# Machine-learning estimates for known or invented materials (not calculations)

[ML-r2SCAN] (010) orthorhombic intermetallic WIr surface (Cmcm, orthorhombic): work function = 5.05 eV
[ML-r²SCAN+rVV10] Sc5Sb4Te (I4/m), (100) surface: work function = 3.93 eV
[ML-r2SCAN] (100) orthorhombic intermetallic SrPdAl4 surface (Pmma, orthorhombic): work function = 3.90 eV
[ML-r2SCAN] LuZr4C4 (I4/m), (001) surface: work function = 3.42 eV
[ML-r2SCAN] (131) monoclinic titanium molybdenum nitride Ti5MoN6 surface (C2/m, monoclinic): work function = 2.88 eV
[ML-r2SCAN] (001) orthorhombic intermetallic TaVW surface (Imma, orthorhombic): work function = 4.04 eV
[ML-r2SCAN] (100) cubic zinc titanium nitride ZnTi15N16 surface (Im-3m, cubic): work function = 2.80 eV
[ML-r2SCAN] (311) monoclinic intermetallic Y8Ta surface (C2/m, monoclinic): work function = 3.20 eV
[ML-r2SCAN] Co3Be2P2 (P-1), (001) surface: work function = 4.75 eV
[ML-r2SCAN] Ni3As (Cmcm), (010) surface: work function = 4.80 eV
[ML-r2SCAN] (10-10) hexagonal intermetallic Hf5Ag3 surface (P6_3/mcm, hexagonal): work function = 4.14 eV
[ML-r2SCAN] (001) orthorhombic Ga3As3Pd8Ru6 surface (Pmma, orthorhombic): work function = 4.68 eV